Approximate values: calculated results with some random noise added.

Method: approximate HSE06; property: segregation energy (from the interior of GaN); structure: interstitial Cl at the AlN/GaN(0001) interface (sheet concentration of 2.85×10¹⁴ atoms/cm²); value: about -0.2 eV.
We report the approximate r2SCAN segregation energy (from the interior of Si0.5Ge0.5) for Al_Ge or Al_Si at the Si$_{0.5}$Ge$_{0.5}$/Ge(001) heterointerface (sheet concentration of 0.78×10¹⁴ atoms/cm²) (remark: the alloy is an ordered stand-in) as -0.2 eV.
According to approximate r2SCAN, the segregation energy (from the interior of Si) for F_i at the Ge/Si(001) heterointerface (sheet concentration of 1.69×10¹⁴ atoms/cm²) equals -0.1 eV.
Estimated segregation energy (from the interior of Si) for an interfacial Zn_Ge or Zn_Si defect in the Si$_{0.75}$Ge$_{0.25}$/Si(110) heterostructure (sheet concentration of 1.19×10¹⁴ atoms/cm²) (remark: the alloy is an ordered stand-in) (approximate HSE06): about -0.3 eV.
Modelling carbon occupying the arsenic site at the boundary between the In$_{0.25}$Ga$_{0.75}$As layer and the underlying GaAs(001) (sheet concentration of 1.56×10¹⁴ atoms/cm²) with approximate HSE06, one finds that the segregation energy (from the interior of In0.25Ga0.75As) is about 0.0 eV.
Approximate HSE06 | Cl as an interstitial at the interface of In0.5Al0.5As on InP(001) (1.43×10¹⁴ per cm²) (remark: a nearly equal site gives another shift) | segregation energy (from the interior of In0.5Al0.5As) | about 0.15 eV
For the segregation energy (from the interior of Si) of Sn substituting for Ge or Si at the Si/Si$_{0.75}$Ge$_{0.25}$(001) interface (sheet concentration of 0.41×10¹⁴ atoms/cm²) (remark: the alloy is an ordered stand-in), approximate r2SCAN yields about 0.0 eV.
We report the approximate r2SCAN segregation energy (from the interior of Si) for an interfacial Sn_Ge or Sn_Si defect in the Si$_{0.75}$Ge$_{0.25}$/Si(001) heterostructure (sheet concentration of 0.42×10¹⁴ atoms/cm²) (remark: the alloy is an ordered stand-in) as about -0.05 eV.
